Neither calculated nor measured, every value below is a machine-learned model's estimate of what the named method would find. Some random noise has been added.

This section concerns one Li atom in place of a host Ga atom paired with the Al_Ga substitutional defect at nearest-neighbour distance in zinc-blende GaP, whose association energy (energy released on pairing, with all species neutral) in ML-predicted HSE06 is 0.2 eV.
As for substitutional Be on the Si site at the interface that SiGe(110) forms with Nb (bcc) (remark: an idealized interface), the bulk-to-interface transfer energy (dopant energy at the best interface site minus that in the semiconductor) with ML-predicted r2SCAN comes out at -1.1 eV.
Checked the ML-predicted HSE06 complex binding energy (sum of the two neutral formation energies minus that of the neutral pair) for substitutional Sb on the In site immediately neighbouring a single Cd atom replacing In in zinc-blende InP and got about 1.5 eV.
According to ML-predicted HSE06, the defect binding energy (pair and separate parts all uncharged, positive means bound) for the nearest-neighbour pair of one B atom in place of a host Ge atom and substitutional Co on the Ge site in Ge (Fd-3m) equals about 0.4 eV.
Property: binding energy; system: a defect pair in zircon, ZrSiO4 with the H_i defect next to Ta at an interstitial site (remark: all defects neutral); ML-predicted HSE06 value: about 1.2 eV.
ML-predicted HSE06 puts the cluster binding energy (isolated neutral vacancy and dopants minus the neutral cluster) for a cluster of one Be and one P substituted next to a vacancy in germanium at 2.2 eV.
Going by ML-predicted HSE06, the defect-pair binding energy for the Fe_i defect next to the Bi_La substitutional defect in La2O3 (remark: all defects neutral) should be 1.49 eV.
For Mo at an interstitial site paired with the Cu_Ge substitutional defect at nearest-neighbour distance in germanium, we find the ML-predicted HSE06 neutral-pair binding energy to be 2.1 eV.
The value we adopt for the ML-predicted HSE06 pairing energy (isolated neutral defects minus neutral pair, positive if bound) of an interstitial Al atom next to Ga at a site normally held by Sr in SrTiO3 is 4.0 eV.
We report the ML-predicted r2SCAN minimum segregation energy (interface minus semiconductor interior, at the most favourable site) for the Al interstitial placed at the Ca5Ge3-on-SiGe(001) interface (remark: an idealized interface) as about -1.96 eV.
The ML-predicted HSE06 functional places the defect-defect binding energy for substitutional Ba on the Ge site and the Sc-on-Ge substitution in adjacent positions in the SiGe lattice (remark: all defects neutral) at 1.94 eV.
